Provenance: each value below was estimated by a machine-learned model emulating the named method, and none was calculated or measured. Some random noise has been added.

In this work, the interfacial dopant segregation energy for interstitial Au in the interfacial region of a-Ti0.6Zn0.4O1.6/SiGe(100) (remark: an idealized interface; a learned potential made the glass) at the surrogate r²SCAN level is -1.41 eV.
With surrogate r²SCAN, the segregation energy (dopant energy at the best interface site minus that inside the semiconductor) for interstitial Fe at the CoSi2/SiGe(110) interface (remark: an idealized interface) is about -3.3 eV.
With the surrogate r²SCAN functional, the solute segregation energy (energy with the dopant at its preferred interface site less that with it in the semiconductor) for a single Fe interstitial at the boundary between Si(111) and a film of ScIr (remark: an idealized interface) works out to -2.27 eV.
The segregation energy (energy change on moving the dopant from inside the semiconductor to its most stable interface site) for the CaPb3/Si(100) interface with substitutional Zn on the Si site (remark: an idealized interface), according to surrogate r²SCAN, is -1.5 eV.
Question: For a substitutional C atom at the Si(100) face beneath a layer of Sb (remark: an idealized interface), what is the interface segregation energy in surrogate r²SCAN? Answer: about -0.3 eV.
For the Sb/Ge(100) interface with the vanadium interstitial (remark: an idealized interface), the dopant segregation energy expected from surrogate r²SCAN is about -1.3 eV.
The surrogate r²SCAN number for the segregation energy (energy change on moving the dopant from inside the semiconductor to its most stable interface site) of the Y2Au/SiGe(110) heterointerface hosting a single N atom replacing Si (remark: an idealized interface) is -5.0 eV.
Estimated interface segregation energy (lowest-energy interface site minus semiconductor bulk site) for the Ag_i defect at the interface between Ti2AlN and Si(100) (remark: an idealized interface) (surrogate r²SCAN): -2.19 eV.
With exchange and correlation described by surrogate r²SCAN, the segregation energy (energy change on moving the dopant from inside the semiconductor to its most stable interface site) for the Hf3Si2/Ge(111) heterointerface hosting a single Pd interstitial (remark: an idealized interface) is -2.2 eV.
The surrogate r²SCAN result for the dopant segregation energy of substitutional Mg at an interface site in the Au/Ge(110) stack (remark: an idealized interface) is -2.1 eV.
As for Be occupying one Ge site sitting between the Lu3Si5 film and the Ge(110) surface (remark: an idealized interface), the bulk-to-interface segregation energy with surrogate r²SCAN comes out at -0.7 eV.
The dopant segregation energy for the Se-on-Si substitution at the plane of contact between TiB and Si(100) (remark: an idealized interface), according to surrogate r²SCAN, is -2.3 eV.
At the surrogate r²SCAN level, the best-site segregation energy for the CoSi/SiGe(110) interface with an extra F atom between lattice sites (remark: an idealized interface) is -1.31 eV.
Applied to an interface between Pd5In3 (relaxed from COD 1539292) and Si(111) containing a single Na interstitial (remark: an idealized interface), surrogate r²SCAN gives the interface segregation energy as -2.35 eV.
Surrogate r²SCAN | one O atom in an interstitial position sitting between the Sr film and the Si(110) surface (remark: an idealized interface) | segregation energy (energy change on moving the dopant from inside the semiconductor to its most stable interface site) | about -3.2 eV
